Surrogate-model predictions

{"formula": "hexagonal Tc(10-10) on orthorhombic SrSi6N8(110)", "xc": "estimated r2SCAN+rVV10", "remark": "this method failed a lab check: work of separation", "work of separation [J/m²]": 4.04}
{"formula": "tetragonal CuGaSe2(110) on cubic KBr(100)", "xc": "estimated r2SCAN+rVV10", "work of separation [J/m²]": 0.22}
{"formula": "fcc Pd(100) on tetragonal Ba2PbO4(001)", "xc": "estimated r2SCAN+rVV10", "remark": "this method failed a lab check: work of separation", "work of separation [J/m²]": 1.15}
{"formula": "β-W(110) on cubic SrPd2(111)", "xc": "estimated r2SCAN+rVV10", "work of separation [J/m²]": 2.68}
{"formula": "film of Ce(111) on TaB(111) (CrB type)", "xc": "estimated r2SCAN+rVV10", "remark": "this method has passed no lab check, and failed one on pairs that react", "work of separation [J/m²]": 3.6}
{"formula": "hexagonal Pt2Ge(10-10) on hexagonal NiSb(10-10)", "xc": "estimated r2SCAN+rVV10", "work of separation [J/m²]": 2.05}
{"formula": "Fd-3m NdMg2(110) on Pm-3m Sr3BiN(110)", "xc": "estimated r2SCAN+rVV10", "remark": "this method failed a lab check: work of separation", "work of separation [J/m²]": 1.05}
{"formula": "hexagonal Zr5Al3C(10-11) on hexagonal TaB2(10-11)", "xc": "estimated r2SCAN+rVV10", "work of separation [J/m²]": 3.05}
{"formula": "B2 YAg(110) on tetragonal Sn(100)", "xc": "estimated r2SCAN+rVV10", "work of separation [J/m²]": 2.04}
{"formula": "film of TiN(001) on MgWO4(010) (wolframite type)", "xc": "estimated r2SCAN+rVV10", "remark": "this method failed a lab check: a work of adhesion's change between two substrates", "work of separation [J/m²]": 0.75}
{"formula": "hcp Os(0001) on tetragonal BaHI(001)", "xc": "estimated r2SCAN+rVV10", "remark": "this method failed a lab check: work of separation", "work of separation [J/m²]": 0.63}
{"formula": "tetragonal TiAl3(112) on orthorhombic Si2N2O(110)", "xc": "estimated r2SCAN+rVV10", "remark": "this method failed a lab check: work of separation", "work of separation [J/m²]": 2.17}
{"formula": "orthorhombic Cu2SnTe3(121) on fcc Pd(100)", "xc": "estimated r2SCAN+rVV10", "work of separation [J/m²]": 2.67}
{"formula": "Ti(0001) on B-ended YB2(0001) (aluminium diboride structure)", "xc": "estimated r2SCAN+rVV10", "remark": "this method has passed no lab check, and failed one on pairs that react", "work of separation [J/m²]": 6.97}
{"formula": "film of Na(110) on KBr(110) (rock salt type)", "xc": "estimated r2SCAN+rVV10", "remark": "this method failed a lab check: a work of adhesion's change between two substrates", "work of separation [J/m²]": 0.22}
{"formula": "Fm-3m Cu(100) on I4/mcm W2B(211)", "xc": "estimated r2SCAN+rVV10", "work of separation [J/m²]": 3.88}
{"formula": "P63/mmc PtSn(10-11) on P42/mnm SnO2(110)", "xc": "estimated r2SCAN+rVV10", "remark": "this method failed a lab check: work of separation", "work of separation [J/m²]": 1.56}
{"formula": "hexagonal HfB2(10-11) on cubic ZrO2(110)", "xc": "estimated r2SCAN+rVV10", "remark": "this method failed a lab check: work of separation", "work of separation [J/m²]": 2.07}
{"formula": "B2 HoMg(100) on cubic YbHg(100)", "xc": "estimated r2SCAN+rVV10", "work of separation [J/m²]": 2.73}
{"formula": "bcc Na(111) on B2 TbMg(110)", "xc": "estimated r2SCAN+rVV10", "work of separation [J/m²]": 0.67}
{"formula": "orthorhombic ThS2(100) on tetragonal InGaAs2(100) [zincblende (110)]", "xc": "estimated r2SCAN+rVV10", "work of separation [J/m²]": 0.49}
{"formula": "Fm-3m HgF2(111) on Fddd Ag2SO4(001)", "xc": "estimated r2SCAN+rVV10", "work of separation [J/m²]": 0.68}
{"formula": "D03 LaMg3(100) on rhombohedral Cs2O(10-14)", "xc": "estimated r2SCAN+rVV10", "remark": "this method failed a lab check: work of separation", "work of separation [J/m²]": 0.94}
{"formula": "film of Sb(0001) on LaAlO3(10−10) (rhombohedral perovskite type)", "xc": "estimated r2SCAN+rVV10", "remark": "this method failed a lab check: a work of adhesion's change between two substrates", "work of separation [J/m²]": 0.36}